Within ML-DFT (r2SCAN), SrGeS2 (Pm) is found to have a r2SCAN E$_g$ w/o SOC of 1.0 eV.